Values estimated by a neural network for possibly hypothetical materials

Within ML-r²SCAN, intermetallic Y5RuZn2 (space group No. 55) is found to have a maximum plasma frequency of 2.51 eV.
Within ML-r²SCAN, vanadium oxide (V2O) (space group No. 164) is found to have a maximum plasma frequency of 4.38 eV.
Ba3MgPt8 (space group R3m) was studied in ML-r²SCAN, where its maximum plasma frequency equals 3.74 eV.
Within ML-r²SCAN, Rh2IrCu9 (space group P4/mmm) is found to have a maximum plasma frequency of 5.26 eV.
La3Er2Al6Zn3Pt22 (space group R-3m) was studied in ML-r²SCAN, where its maximum plasma frequency equals 3.48 eV.
Within ML-r²SCAN, Cs2NbCr3SnTe8 (space group No. 87) is found to have a maximum plasma frequency of 1.53 eV.
Within ML-r²SCAN, intermetallic Al6Zn6Pd17 (space group No. 12) is found to have a maximum plasma frequency of 5.12 eV.
Within ML-r²SCAN, intermetallic Sr2Zn2In (space group No. 71) is found to have a maximum plasma frequency of 4.81 eV.
Within ML-r²SCAN, La4Ni3Ag (space group Pmm2) is found to have a maximum plasma frequency of 4.33 eV.
Ni2FeZnC (space group Cmmm) was studied in ML-r²SCAN, where its maximum plasma frequency equals 2.50 eV.
Within ML-r2SCAN+rVV10, intermetallic PdPtBi6 (space group No. 12) is found to have a maximum plasma frequency of 3.87 eV.
V2Mo3 (space group R-3m) was studied in ML-r²SCAN, where its maximum plasma frequency equals 6.64 eV.
Na3LiV12Br32 (space group R-3m) was studied in ML-r2SCAN+U+rVV10, where its maximum plasma frequency equals 0.32 eV.
intermetallic ZnTi2Rh9 (space group No. 123) was studied in ML-r²SCAN, where its maximum plasma frequency equals 5.33 eV.
intermetallic CaCoGa4 (space group No. 63) was studied in ML-r²SCAN, where its maximum plasma frequency equals 5.40 eV.
Within ML-r²SCAN, Ca2La3YP6Pt6 (space group No. 160) is found to have a maximum plasma frequency of 3.21 eV.
Within ML-r²SCAN, intermetallic Lu3Cu2 (space group No. 127) is found to have a maximum plasma frequency of 3.12 eV.
Within ML-r²SCAN, nickel platinum antimonide (Ni2PtSb) (space group No. 139) is found to have a maximum plasma frequency of 5.80 eV.
intermetallic Y3Fe7Ni2 (space group No. 166) was studied in ML-r²SCAN, where its maximum plasma frequency equals 3.21 eV.
intermetallic Ce8Ta3Ir12Os (space group No. 194) was studied in ML-r²SCAN, where its maximum plasma frequency equals 2.23 eV.
calcium nickel arsenide (Ca3Ni2As4) (space group No. 12) was studied in ML-r²SCAN, where its maximum plasma frequency equals 3.41 eV.
intermetallic V2Ni3Ir4 (space group No. 12) was studied in ML-r²SCAN, where its maximum plasma frequency equals 4.01 eV.
Within ML-r²SCAN, Ti3Pt3Ga2 (space group Immm) is found to have a maximum plasma frequency of 4.08 eV.
intermetallic Ni2GaAl4 (space group No. 166) was studied in ML-r²SCAN, where its maximum plasma frequency equals 7.35 eV.
Within ML-r²SCAN, lanthanum palladium germanide (LaPd4Ge2) (space group No. 136) is found to have a maximum plasma frequency of 4.42 eV.
mercury iridium chloride (HgIrCl6) (space group No. 5) was studied in ML-r2SCAN+rVV10, where its maximum plasma frequency equals 1.16 eV.
Nd2Ga12FeBi2Pd10 (space group No. 12) was studied in ML-r²SCAN, where its maximum plasma frequency equals 3.85 eV.
Within ML-r2SCAN+rVV10, scandium cerium telluride (Sc2CeTe) (space group No. 160) is found to have a maximum plasma frequency of 1.77 eV.
Hf3ZnC2 (space group P-3m1) was studied in ML-r²SCAN, where its maximum plasma frequency equals 3.91 eV.
Within ML-r²SCAN, intermetallic DyRhBi (space group No. 189) is found to have a maximum plasma frequency of 3.13 eV.
Within ML-r²SCAN, Nd16Mg4In2Ga7Au (space group No. 164) is found to have a maximum plasma frequency of 1.75 eV.
CaYMg3Cu2Rh9 (space group No. 194) was studied in ML-r²SCAN, where its maximum plasma frequency equals 3.95 eV.